Machine-learning estimates, not calculations

Pm-3m Cu3Au(100) on Fd-3m PrPt2(100)
functional: surrogate r²SCAN+rVV10
work of separation W_sep: 3.25 J/m²

C2 Ni5Ge3(110) on Pnnm Pd2B(101)
functional: surrogate r²SCAN+rVV10
work of separation W_sep: 2.9 J/m²

P-3m1 Ta2C(0001) on R-3c GaF3(01-12)
functional: surrogate r²SCAN+rVV10
remark: this method failed a lab check: work of separation
work of separation W_sep: 1.96 J/m²

P63/mmc AuSn(10-11) on P63/mmc Sr(10-10)
functional: surrogate r²SCAN+rVV10
work of separation W_sep: 2.11 J/m²

P6_3/mmc CrSb(0001) on Fm-3m PbS(110)
functional: surrogate r²SCAN+rVV10
remark: this method failed a lab check: work of separation
work of separation W_sep: 1.18 J/m²

Fm-3m TaN(100) on P6/mmm LaGa2(10-12)
functional: surrogate r²SCAN+rVV10
work of separation W_sep: 1.71 J/m²

P4/nmm SnO(001) on Pmc2_1 ScAlN2(010) [wurtzite (10-10)]
functional: surrogate r²SCAN+rVV10
work of separation W_sep: 0.92 J/m²

Pnma CoB(001) on C2/m Nb6C5(11-1)
functional: surrogate r²SCAN+rVV10
work of separation W_sep: 5.15 J/m²

I4/mcm Co2B(101) on P6/mmm YB2(10-10)
functional: surrogate r²SCAN+rVV10
work of separation W_sep: 5.71 J/m²

P4_2/mnm IrO2(100) on Cmcm TaB(001)
functional: surrogate r²SCAN+rVV10
work of separation W_sep: 5 J/m²

Fm-3m Al(111) on P2_1/c Ba2TiO4(001)
functional: surrogate r²SCAN+rVV10
remark: this method failed a lab check: work of separation
work of separation W_sep: 0.82 J/m²

Im-3m Fe(100) on I4/mmm Mn2Au(110)
functional: surrogate r²SCAN+rVV10
work of separation W_sep: 3.22 J/m²

P6_3/mmc Li3As(10-10) on I4/mmm Ca4As2O(101)
functional: surrogate r²SCAN+rVV10
work of separation W_sep: 1.03 J/m²

Pnma NiSi(001) on Fm-3m Ac(100)
functional: surrogate r²SCAN+rVV10
work of separation W_sep: 2.85 J/m²

P-62m Pt2Ge(10-10) on F-43m AlAs(110)
functional: surrogate r²SCAN+rVV10
remark: this method failed a lab check: work of separation
work of separation W_sep: 2.01 J/m²

Pm-3m PdCu3(110) on P63/mmc Er(10-11)
functional: surrogate r²SCAN+rVV10
work of separation W_sep: 3.71 J/m²